ML-DFT (r2SCAN) predicts that the (1 1 0) surface plane of SnTi15Sr8Ca8O48 in I4mm has an E_surf of 1.27 J/m^2.
ML-DFT (r2SCAN) predicts that GaPtSn2 in Amm2 has a predicted E_g of 0.00 eV.
ML-DFT (r2SCAN) gives the (2 2 1) surface plane of GaHf6Sb in Pm-3 an E_surf of 1.68 J/m^2.
an ML model of a learned potential gives a-Si0.47Y0.3Al0.23O1.283N0.301 a mass density ρ_m of 3.53 g cm⁻³.
ML-HSE06 + SOC gives In0.125Ga0.875As0.5625P0.4375/GaAs0.5625P0.4375 on Ge(110) (remark: this method failed a lab check) a conduction band offset ΔE_c (positive if lower in the first layer) of 0.09 eV.
ML-DFT (r2SCAN) predicts that Y10Si3Te3 in P-62m has a G of 43.2 GPa.
ML-DFT (r2SCAN) predicts that the (301) surface of W3Os5Ge2 in P4/mbm has a WF of 4.78 eV.
ML-DFT (r2SCAN) gives V6GdGe6 in P6/mmm a predicted E_g of 0.00 eV.
ML-DFT (r2SCAN) predicts that NbO5As in Cc has a predicted E_g of 3.69 eV.
ML-DFT (r2SCAN) gives TiAl6NiO12 in Pm a B_0 of 219 GPa.
ML-r²SCAN+rVV10 predicts that Cd2OS in P3m1 (remark: without LO-TO splitting) has a top zone-centre optical mode of 428 cm-1.
ML-DFT (r2SCAN) gives Ba3Ge4 in P-4m2 a B_0 of 34.8 GPa.
ML-r²SCAN+rVV10 gives a-(SiO2)0.582(ZrO2)0.198(Al2O3)0.099(TiO2)0.121 (remark: a learned potential made the glass) a material density of 3.02 g cm⁻³.
ML-DFT (r2SCAN) gives Sc2Mn3NbIn10 in R-3 an intrinsic resistivity at 300 K of 65 μΩ-cm.
ML-r²SCAN+rVV10 gives BaGeS3 in Pnma (calculated at 300 K) a lattice thermal conductivity κ_pure of isotopically pure material of 1.62 W/m-K.
ML-r²SCAN+U gives a neutral O vacancy defect in Pd17SnFe6Li6O48 in P1 (oxygen-rich environment) an E_f of 1.25 eV.